# Neural-network predictions for known or invented materials (not simulated directly)

We ran ML-r2SCAN on the (110) surface plane of La3Ru4Ge4 (I-43m) and found that its ΔE_ads(NH3) at the r²SCAN level is -1.1 eV.